Surrogate-model predictions

At the ML-predicted r2SCAN+rVV10 level, Pm-3m TmIn3(100) grown on Im-3m Na(100) shows an interfacial work of separation of 1.08 J/m^2.
At the ML-predicted r2SCAN+rVV10 level, Fm-3m Co2FeSi(110) grown on Pnma NdGaO3(001) (remark: this method failed a lab check: work of separation) shows an interfacial work of separation of 1.95 J/m^2.
At the ML-predicted r2SCAN+rVV10 level, Fm-3m Pt(100) grown on I-43m Ca4Al6O13(100) (remark: this method failed a lab check: work of separation) shows an interfacial work of separation of 1.02 J/m^2.
According to ML-predicted r2SCAN+rVV10, Fm-3m HfN(100) grown on R-3c CaCO3(21-34) (remark: this method failed a lab check: work of separation) has an interfacial work of separation of 1.34 J/m^2.
According to ML-predicted r2SCAN+rVV10, Pa-3 PdAs2(100) grown on I4/mmm Ba2SnO4(001) (remark: this method failed a lab check: work of separation) has an interfacial work of separation of 0.77 J/m^2.
At the ML-predicted r2SCAN+rVV10 level, Zn(0001) on Al-ended V2AlC(0001) (211 MAX structure) (remark: this method has passed no lab check, and failed one on pairs that react) shows an interfacial work of separation of 1.7 J/m^2.
At the ML-predicted r2SCAN+rVV10 level, I4/mcm Ta2B(001) grown on Pm-3m TiIr3(100) shows an interfacial work of separation of 6.14 J/m^2.
According to ML-predicted r2SCAN+rVV10, I4_1/amd WB(001) grown on Pm-3m HoHg(100) has an interfacial work of separation of 3.46 J/m^2.
At the ML-predicted r2SCAN+rVV10 level, Fm-3m Au(100) grown on Pbcn CaB2O4(001) (remark: this method failed a lab check: work of separation) shows an interfacial work of separation of 0.53 J/m^2.
At the ML-predicted r2SCAN+rVV10 level, Im-3m Nb(110) grown on F-43m ScAuSn(100) (remark: this method failed a lab check: work of separation) shows an interfacial work of separation of 2.58 J/m^2.
At the ML-predicted r2SCAN+rVV10 level, Pm-3m ZrRh3(100) grown on Fm-3m SrF2(110) (remark: this method failed a lab check: work of separation) shows an interfacial work of separation of 1.08 J/m^2.
According to ML-predicted r2SCAN+rVV10, Fm-3m NdTe(100) grown on P4/nmm ZrS(001) has an interfacial work of separation of 0.76 J/m^2.
At the ML-predicted r2SCAN+rVV10 level, Cmcm SnSe(010) on I41/a HfGeO4(001) shows an interfacial work of separation of 0.34 J/m^2.
According to ML-predicted r2SCAN+rVV10, P4_2/nmc ZrO2(100) grown on P2/c ScNbO4(110) has an interfacial work of separation of 3.17 J/m^2.
At the ML-predicted r2SCAN+rVV10 level, Fd-3m NdMg2(110) on Im-3m Na(110) shows an interfacial work of separation of 0.91 J/m^2.
According to ML-predicted r2SCAN+rVV10, P6_3mc GaN(10-10) grown on P2_12_12_1 ZnO2H2(001) has an interfacial work of separation of 1.91 J/m^2.
According to ML-predicted r2SCAN+rVV10, Fm-3m Au(111) on R-3m Bi2Te3(0001) (remark: this method failed a lab check: work of separation) has an interfacial work of separation of 0.69 J/m^2.
At the ML-predicted r2SCAN+rVV10 level, Im-3m V(100) grown on Pm-3m HoTl(110) shows an interfacial work of separation of 2.89 J/m^2.
According to ML-predicted r2SCAN+rVV10, the RuAl(110)/zircon-structured YVO4(110) interface (remark: this method failed a lab check: a work of adhesion's change between two substrates) has an interfacial work of separation of 1.06 J/m^2.
According to ML-predicted r2SCAN+rVV10, Fd-3m PrPt2(110) grown on Cmcm ScSi(010) has an interfacial work of separation of 3.16 J/m^2.
According to ML-predicted r2SCAN+rVV10, P6/mmm YSi2(10-11) on P63/mmc Lu(10-11) has an interfacial work of separation of 2.63 J/m^2.
At the ML-predicted r2SCAN+rVV10 level, Cmcm Zr3AlN(001) grown on Pm-3m Ti3InN(111) shows an interfacial work of separation of 3.03 J/m^2.
At the ML-predicted r2SCAN+rVV10 level, Fm-3m TiC(100) grown on Fm-3m Ir2P(110) shows an interfacial work of separation of 2.79 J/m^2.
At the ML-predicted r2SCAN+rVV10 level, Im-3m Cs(110) grown on Fm-3m LiI(100) (remark: this method failed a lab check: work of separation) shows an interfacial work of separation of 0.38 J/m^2.
At the ML-predicted r2SCAN+rVV10 level, P4/nmm SrTiN2(001) grown on I4/mmm K2UO4(001) shows an interfacial work of separation of 0.55 J/m^2.
According to ML-predicted r2SCAN+rVV10, P6_3/mmc Ta3AlC2(0001) grown on C2/m BaBiO3(001) (remark: this method failed a lab check: work of separation) has an interfacial work of separation of 2.37 J/m^2.
According to ML-predicted r2SCAN+rVV10, I4/mcm Ba3TiS5(001) grown on R-3m CuGaO2(01-12) has an interfacial work of separation of 0.95 J/m^2.
According to ML-predicted r2SCAN+rVV10, I4/mcm TiSb2(112) on Pm-3m SrMnO3(111) (remark: this method failed a lab check: work of separation) has an interfacial work of separation of 2.45 J/m^2.
At the ML-predicted r2SCAN+rVV10 level, Fm-3m PtIn2(111) on Pnma TlF3(101) (remark: this method failed a lab check: work of separation) shows an interfacial work of separation of 2.64 J/m^2.
At the ML-predicted r2SCAN+rVV10 level, Pm-3m AuZn(110) grown on P6_3/mmc Mg(0001) shows an interfacial work of separation of 2.09 J/m^2.
At the ML-predicted r2SCAN+rVV10 level, P-1 HfZrO4(001) [baddeleyite (001)] grown on Fm-3m Cs2ZrCl6(100) shows an interfacial work of separation of 0.33 J/m^2.
According to ML-predicted r2SCAN+rVV10, R-3m As(0001) on I4/mcm Ta2Ni(110) has an interfacial work of separation of 3.26 J/m^2.